Estimates, from a fitted model

Columns: ML-estimated elastic constant C33 [GPa]; ML-estimated heat of formation [eV atom⁻¹]
NbScSe₄, 67 -1.25
Mn₂Sc₂Se₂O₃, 124 -2.41
Os₂In₃, 234 0.09
Mo₂AgNa₃O₈, 91 -1.90
YbGeO₄ (I4₁/amd, tetragonal), 259 -2.77
TbHg3, 100 -0.46
Ag₃Se₂, 82 -0.11
Sr₀.₉₅Ba₀.₀₅MgC₂O₆, 96 -2.44
CuWO2, 425 -1.31
Br₃Ca₃I₆NaNi, 25.8 -1.58
MoC, 818 -0.19
CdAg2, 107 -0.06
In₂TeO₂, 100 -1.36
Si₅Ti₂, 377 -0.54
Sc₂Eu, 60 -0.07
Sr(HO)2, 35.5 -2.01